We used a machine-learned model to estimate what the named method would give for every value below; these are not calculations or measurements. Some random noise has been added.

Next is Cr at an interstitial site as a nearest neighbour of Ru on the Zn sublattice in zinc-blende ZnS, where ML-estimated HSE06 puts the neutral complex binding energy at 3.0 eV.
In the case of the 1NN complex of Fe occupying one Al site with the V_Al defect in α-Al2O3, the defect binding energy (pair and separate parts all uncharged, positive means bound) from ML-estimated HSE06 is 1.4 eV.
For substitutional Sb on the Si site located at the Si(111)/ScSi boundary (remark: an idealized interface), the dopant segregation energy (positive if the dopant prefers the semiconductor interior to every interface site) expected from ML-estimated r2SCAN is -1.3 eV.
Property: neutral-pair binding energy (positive when the pair is more stable than its separate neutral parts); system: orthorhombic Si2N2O containing the Nb-on-N substitution and the H_O substitutional defect as nearest neighbours; ML-estimated HSE06 value: 0.5 eV.
Method: ML-estimated HSE06; property: interstitial trapping energy (energy before capture minus energy after, neutral charge states throughout); structure: a single Zr interstitial attached to a vacancy decorated with four S on adjacent substitutional sites in silicon; value: 1.8 eV.
Question: For the W_i defect bound to the TeV cluster in Si (Fd-3m), what is the incremental binding energy (separate cluster and interstitial minus the combined complex, all neutral) in ML-estimated HSE06? Answer: 3.4 eV.
Question: For a complex of the B_Si substitutional defect and substitutional N on the Ge site at nearest-neighbour separation in SiGe (F-43m), what is the binding energy (neutral pair relative to its separate neutral parts, positive if bound) in ML-estimated HSE06? Answer: about 1.04 eV.
What does ML-estimated HSE06 give for the interstitial binding energy (relative to the existing neutral cluster and a distant neutral interstitial, positive if bound) of the O interstitial added to a complex of one vacancy and three N on adjoining lattice sites in silicon? 0.7 eV.
The ML-estimated HSE06 prediction for the association energy (energy released on pairing, with all species neutral) of the W interstitial captured by an empty In lattice site in InP (F-43m) is 4.7 eV.
Evaluating the solute segregation energy (energy with the dopant at its preferred interface site less that with it in the semiconductor) for the N_i defect at the interface of Pd2Ga (relaxed from COD 8102983) on Si(110) (remark: an idealized interface) with ML-estimated r2SCAN gives -1.2 eV.
In ML-estimated r2SCAN, the segregation energy (best interface site versus semiconductor bulk, negative values favour pile-up) associated with Zr at an interstitial site at the boundary between Si(111) and a film of CuZn (remark: an idealized interface) is -1.6 eV.
Property: work of separation after relaxation; system: a film of AgMg(110) on MoB2(10-14) (rhombohedral MoB2 structure) with 2.1e14 atoms/cm² of B at the interface (remark: not checked against measurements); ML-estimated r2SCAN value: 2.1 J/m2.
